Machine-learning estimates, not calculations

We ran ML-estimated r²SCAN+rVV10 on Ba<sub>3</sub>SnO(110) (Pm-3m) grown on Sr<sub>2</sub>Ru<sub>3</sub>O<sub>10</sub>(10-1) (C2/m) and found that its interface separation energy is 2.14 J m⁻².

We ran ML-estimated r²SCAN+rVV10 on ScGe(001) (Cmcm) grown on NbSe<sub>2</sub>(0001) (P6<sub>3</sub>/mmc) and found that its interface separation energy is 1.28 J m⁻².